Neither calculated nor measured, every value below is a machine-learned model's estimate of what the named method would find. Some random noise has been added.

Q: What is the estimated r²SCAN+rVV10 relaxed work of separation (cost per unit area of detaching the film, with the impurity on the more favourable face) for Hf-ended HfB2(0001) coated with Pb(111), with 9.2 atoms/nm² of magnesium at the boundary (remark: this method has passed no lab check, and failed one on pairs that react)? A: 1.6 J/m2.
In the case of an interface between a-Dy0.9Si0.1O1.55 and SiGe(001) containing an interstitial oxygen atom (remark: an idealized interface; a learned potential made the glass), the energy of segregation (dopant at the optimal interface site minus dopant in the semiconductor) from estimated r2SCAN is -1.0 eV.
Based on estimated r2SCAN, the energy of segregation (dopant at the optimal interface site minus dopant in the semiconductor) for an interstitial carbon atom at an interface site in the YGa2/Si(111) stack (remark: an idealized interface) is estimated at -2.55 eV.
Going by estimated HSE06, the binding energy (positive if they attract) (between neutral defects) for the (Cl_i + P_O) complex in C-type Sc2O3 should be 1.8 eV.
Density functional theory with estimated HSE06 puts the binding energy (positive if they attract) (between neutral defects) for nitrogen in an interstitial position paired with tantalum in an interstitial position in ordered Hf0.5Zr0.5O2 (#7, an ordered alloy) at 5.3 eV.
